Machine-learning estimates, not calculations

* alpha-Al2O3 in R-3c, Cd–La complex (Cd_Al–La_Al): ML-predicted HSE06 hybrid DFT (remark: shallow levels aren't counted) (+1/0) level relative to the valence band maximum 0.75 eV
* monoclinic HfO2, vacancy–Cu complex (Va_Hf–Cu_i): ML-predicted HSE06 hybrid DFT (remark: shallow levels aren't counted) (+1/-1) level relative to the valence band maximum 1.42 eV